To the reader: each result here is what a machine-learned model estimates the named functional would give, not a calculation or measurement. Some random noise has been added.

The surrogate HSE06 functional places the association energy for neutral pair from neutral constituents (positive if bound) for the C–Be complex (C_Si–Be_Si) in zinc-blende Si0.5Ge0.5 (ordered alloy) at 0.16 eV.
Going by surrogate HSE06, the binding energy Eb (neutral pair from neutral constituents, positive = bound) for Al on Ge's site next to interstitial Cr in zinc-blende SiGe (F-43m, an ordered alloy) should be 1.52 eV.
With exchange and correlation described by surrogate HSE06, the binding energy (positive if they attract) (between neutral defects) for Ge-site P adjacent to Ge-site Be in zinc blende Si0.5Ge0.5 (ordered mixed crystal) is 1.58 eV.
Next is the defect in silicon-I made by adding the Zr_i defect to a cluster of three In substituted next to a vacancy (remark: all defects neutral), where surrogate HSE06 puts the binding energy of the added interstitial at about 1.5 eV.
Based on surrogate HSE06, the complex binding energy (positive means attraction) for neutral defects for a Se_Ge-Pt_i pair in α-Ge is estimated at 1.0 eV.
Surrogate HSE06 attachment energy (one extra neutral interstitial joining a neutral cluster, positive if bound) for one Al atom in an interstitial position bound to the As2V complex in diamond-cubic Ge: about 5.0 eV.
The surrogate HSE06 result for the sequential binding energy (energy with which the preformed neutral cluster holds one further neutral interstitial) of an extra Nb atom between lattice sites bound to the vacancy-dopant cluster S3V in Si-I is 1.6 eV.
Estimated E_bind (neutral pair from neutral constituents, > 0 is attractive) for B_{Si}-Pd_{i} in zinc-blende SiGe (an ordered alloy) (surrogate HSE06): about 0.8 eV.
[surrogate HSE06] The full dissociation energy (cost of separating the cluster into a vacancy and individual dopants, all neutral) for the Te2NV cluster in Si-I is 8.3 eV.
The surrogate HSE06 pairing energy (positive = bound) for neutral defects for Pd on Ge's site next to interstitial Ru in diamond-cubic Ge (Fd-3m) is 2.0 eV.
When the Cᵢ–Br_{Ge} pair in diamond-cubic germanium is treated with surrogate HSE06, the binding energy for neutral pair from neutral constituents (positive means attraction) is 1.65 eV.
Method: surrogate HSE06; property: interstitial detachment energy (cost of moving the added interstitial far from the cluster, all species neutral); structure: the dopant-decorated vacancy N2V in diamond-cubic Ge (Fd-3m) with interstitial B attached; value: 4.2 eV.
In this work, the total association energy (energy released when the vacancy and all dopants come together, all species neutral) for a dopant-vacancy complex of composition NP3V in diamond-cubic germanium at the surrogate HSE06 level is 6.3 eV.
The entry for an oxygen dopant on a germanium site paired with gold in an interstitial position in zinc-blende SiGe (an ordered alloy) records the surrogate HSE06 binding energy (positive if they attract) (between neutral defects) as about 2.84 eV.
Method: surrogate HSE06; property: incremental interstitial binding energy; structure: an extra B atom between lattice sites held at the Se4V cluster in diamond cubic Si (remark: all defects neutral); value: 2.7 eV.
Going by surrogate HSE06, the pair binding energy (energy released on pairing) for neutral pair from neutral constituents for the niobium-copper pair (Nb$_{Si}$–Cu$_{i}$) in Si (silicon) should be about 0.7 eV.
Note that the surrogate HSE06 E_b (neutral defects, isolated defects minus complex) for the scandium-boron pair (Sc_i–B_Si) in Si is 1.44 eV.
Density functional theory with surrogate HSE06 puts the trapping energy (energy released when the neutral cluster binds one more neutral interstitial) for interstitial Cl added to the vacancy-centred SeV cluster in diamond cubic silicon at 3.99 eV.
